crystal  space group  case  theory  remark  result
Ga<sub>4</sub>GeSb<sub>2</sub>Te  I-42m  N at the Te position (N<sub>Te</sub>), in the growth regime where the defect forms most readily  ML-r2SCAN+rVV10 with HSE06 band edges  further charges may be stable  ΔH<sub>f</sub> (E<sub>F</sub> = E<sub>VBM</sub> + E<sub>g</sub>/2) 2.2 eV
SrGa<sub>2</sub>Te<sub>4</sub>(010) on top of GaAs(110)  -  -  ML-r2SCAN+rVV10  this method failed a lab check  ideal work of separation 0.4 J m⁻²
YCo<sub>3</sub>U<sub>8</sub>Se<sub>4</sub>  R-3m  paired Co-on-Y and Y-on-Co antisites, charge: 0  ML-r2SCAN+rVV10  -  site-exchange energy for two neighboring atoms 3.5 eV
CdRb<sub>2</sub>SiO<sub>4</sub>  P2/c  -  ML-r2SCAN+rVV10  -  G-modulus 20 GPa